Estimates from a network trained on simulations for possibly hypothetical materials

ML-r2SCAN run on Zr₆TiNb (I4/mmm, tetragonal) finished: states at Fermi level with spin-orbit coupling = 1.36 per eV per atom